Values estimated by a neural network for known or invented materials:

Calculations on the (10-10) surface plane of Hf3Ta2In3 (#193) with an ML model of the study of adsorption in HSE06+D4 (starting from r2SCAN's structures) yield a H adsorption energy (HSE06+D4) of -1.4 eV.

Calculations on a-(GeO2)0.98(Ta2O5)0.02 with ML-DFT (r2SCAN) (remark: a learned potential made the glass) yield a predicted bandgap energy with band tails included of 3.8 eV.

Calculations on gallium on the germanium site (GaGe) in GeSe2 (#14) with an ML model of the study of a defect (r2SCAN+rVV10, against HSE06's band edges, with one trapped carrier's self-interaction removed) (remark: further charges may be stable) yield a formation energy of the defect with the Fermi level at mid-gap, under growth conditions that favour it of 0.3 eV.

With ML-DFT (r2SCAN), we obtain for Rb2Mn3S4 (#13) an electron band mass of 6 mₑ.

Calculations on Nb3Te (100)/BeO (10-10) with ML-r2SCAN+rVV10 with HSE06 band edges (remark: this method failed a lab check) yield an n-type barrier height of 4.6 eV.

With ML-r2SCAN with HSE06 band edges, we obtain for the tin self-interstitial (Sn_i) in SnPO3Cl3 (#2) (in the growth limit that most favours this defect) (remark: further charges may be stable) a formation energy ΔEf with the Fermi level at the center of the bandgap of 1.5 eV.

Calculations on the (100) surface of RbScSiO4 (Pnma) with ML-DFT (r2SCAN) yield an ionisation energy of 4.1 eV.

With ML-HSE06+D3, we obtain for Ag2CdSnSeO3 (#1) a formation enthalpy of -0.7 eV/atom.

Calculations on the tetragonal YSi2 (001)/Au (110) interface, coincidence cell 3 with ML-r2SCAN+rVV10 (remark: this method failed a lab check) yield an ideal work of separation (W_sep) of 2.7 J/m2.

Calculations on Fr6Al2Ag3MoF18 (#2) with ML-r2SCAN+U yield an electron band mass of 0.5 mₑ.

With ML-r2SCAN+U, we obtain for Na2Ni2O3 (#199) a modulus of rigidity of 34 GPa.

Calculations on W2CuPd (#123) with ML-DFT (r2SCAN) yield a plasma frequency of 5.8 eV.

Calculations on the (100) surface of Ba3Au (Cmcm) with ML-RPBE yield a workfunction of 2.3 eV.

Calculations on the (0001) surface plane of GeSnS3 (#162) with ML-r2SCAN+rVV10 yield a surface energy σ of 0.1 J/m2.

With ML-DFT (r2SCAN), we obtain for an amorphous SiO2–HfO2 dielectric stack incorporating a layer of Zr–Mo–O with cation fractions of 75% Zr and 25% Mo (remark: a learned potential made the glass; this method failed a lab check; the HfO2 is largely crystalline) a Vt shift of -0.14 V.

With ML-HSE06+SOC, we obtain for the In0.1875Al0.6875Ga0.125N/Ga0.875Al0.125N interface, coherently strained to (0001)-oriented GaN (remark: this method failed a lab check) a VBO (In0.1875Al0.6875Ga0.125N relative to Al0.125Ga0.875N) of -0.2 eV.

Calculations on a-(La2O3)0.396(HfO2)0.507(Bi2O3)0.097 with ML-r2SCAN+rVV10 (remark: a learned potential made the glass) yield an elastic modulus of 88 GPa.

With ML-DFT (PBEsol), we obtain for LaTi2N3 (#71) a modulus of rigidity of 111 GPa.

Calculations on a film of Al3Sc (111) on WC-terminated ζ-Fe2N-type W2C (110) with ML-r2SCAN+rVV10 (remark: this method failed a lab check) yield a separation work of 3.6 J/m2.

With ML-hybrid DFT (HSE06), we obtain for NaBiSSe (R-3m) a predicted band-gap energy of 1.9 eV.

Calculations on amorphous Zr70Li30 oxynitride with 40% N with ML-r2SCAN+rVV10 (remark: a learned potential made the glass) yield an elastic modulus of 129 GPa.

Calculations on C20H18F4N2NiO6 (#2) with ML-r2SCAN+rVV10 yield a valence-band hole effective mass of 16 mₑ.

With ML-DFT (r2SCAN), we obtain for Sc7O2N5 (#166) (remark: without LO-TO splitting) a top zone-centre optical mode of 616 1/cm.

Calculations on the (010) surface plane of Cs2CdSe2 (#72) with ML-DFT (r2SCAN) yield an ionisation energy of 3.6 eV.

With ML-DFT (r2SCAN), we obtain for PdSi5Cr6 (#71) a plasma frequency of 2.2 eV.

Calculations on Ga7GeO12 (#148) with ML-hybrid DFT (HSE06) yield a predicted band-gap energy of 0.0 eV.

Calculations on the (111) surface plane of LaCoMg (#62) with ML-DFT (r2SCAN) yield an E_ads(H) from r2SCAN of -0.9 eV.

Calculations on Fe4Cu2Se2SO12 (P1) with ML-DFT (r2SCAN) yield a bulk elastic modulus of 56 GPa.

With an ML model of a dielectric-dependent hybrid+SOC, we obtain for the β-AlGaO3/β-Ga2O3 interface, coherently strained to (001)-oriented β-Al1.25Ga0.75O3 (remark: this method failed a lab check) a VBO (β-AlGaO3 relative to β-Ga2O3) of -0.1 eV.

Calculations on a film of RuAl (110) on Sr-terminated orthorhombic perovskite-type SrHfO3 (010) with ML-r2SCAN+rVV10 (remark: this method failed a lab check) yield a separation work of 1.0 J/m2.

Calculations on oxygen on the fluorine site (OF) in Ba2BeF6 (#139) with ML-r2SCAN with HSE06 band edges (remark: further charges may be stable) yield a trap level Et − Ev (0/−1) of 4.1 eV.

Calculations on the (0001) surface plane of GaSnAsO6 (#163) with ML-RPBE yield a RPBE adsorption energy of CO of -0.5 eV.